ML estimates for possibly hypothetical materials (not first-principles results)

When Pt(111)/CaF$_{2}$(111) (fluorite type) is calculated with ML-r2SCAN+rVV10 with HSE06 band edges, the φ$_{Bn}$ is 5.01 eV.
When the interface between largely disordered BaMo and a-ZrO$_{2}$ is calculated with ML-r²SCAN (remark: a learned potential made the glass; this method failed a lab check), the effective work function of the metal on the dielectric is 3.49 eV.